ML-r²SCAN predicts that NaSbWMoO8 in P-1 has an energy separation to the next conduction band of 0.17 eV.

ML-r²SCAN gives Ge3VMo8 in Immm an absorptive part of the interband relative permittivity at 1 eV of 39.1.

ML-r²SCAN predicts that Ga3Na4Si3S12Br in Fmmm (at 300 K) has a thermal-conductivity-weighted median phonon lifetime of 8.3 ps.

ML-LDA gives Au4SnAlBa2 in R3m a net magnetization of 0.000 μB/atom.

ML-r2SCAN shifted to the HSE06 gap predicts that Zn2OS in I-42d has a RI at 589 nm (polarization ⊥ c) of 2.31.

ML-r2SCAN+U gives AuHgMn2O6 in P21/c a magnetization of 0.056 T.

ML-r²SCAN predicts that Ho6Co3Cu2C6Se2 in Cm has an optical reflectivity R at 633 nm of 40.5 %.

ML-r2SCAN+U gives ZnRh2AlO6 in P1 a max. phononic bandgap width of 19 cm^-1.